Estimated by a model fitted to DFT

Crystal & Functional & Remark & Work of separation [J/m²] \\
\hline
Fm-3m ScB12(100) on I4/mmm TiAl3(001) & ML-estimated r2SCAN+rVV10 & - & 4.26 \\
V3Sb (100) (Pm-3n)/ZrO2 (001) (P42/nmc) & ML-estimated r2SCAN+rVV10 & this method failed a lab check: work of separation & 2.23 \\
R-3m PdCoO2(01-12) on Pnma Pt2Ge3(100) & ML-estimated r2SCAN+rVV10 & - & 2.11 \\
P42/mnm CrO2(101) on Pnma PdGe(101) & ML-estimated r2SCAN+rVV10 & - & 1.53 \\
ScPtSb (110) (F-43m)/PdS (101) (P42/m) & ML-estimated r2SCAN+rVV10 & - & 2.25 \\
SrIn2P2 (10-10) (P63/mmc)/LaCuOSe (100) (P4/nmm) & ML-estimated r2SCAN+rVV10 & - & 0.59 \\
Pm-3m TaIr3(111) on F-43m CdTe(111)B & ML-estimated r2SCAN+rVV10 & this method failed a lab check: work of separation & 1.93 \\
Pm-3m ZrRu(110) on Im-3m Ta(111) & ML-estimated r2SCAN+rVV10 & - & 3.98 \\
Pt2Ge (10-10) (P-62m)/Ag2O (110) (Pn-3m) & ML-estimated r2SCAN+rVV10 & this method failed a lab check: work of separation & 2.22 \\
Ag2F (10-10) (P-3m1)/HfSi2 (010) (Cmcm) & ML-estimated r2SCAN+rVV10 & - & 2.77 \\
Ta2C (0001) (P-3m1)/Ti2GaN (0001) (P63/mmc) & ML-estimated r2SCAN+rVV10 & - & 6.12 \\
TaN (10-11) (P-62m)/Li3N (10-10) (P6/mmm) & ML-estimated r2SCAN+rVV10 & this method failed a lab check: work of separation & 1.71 \\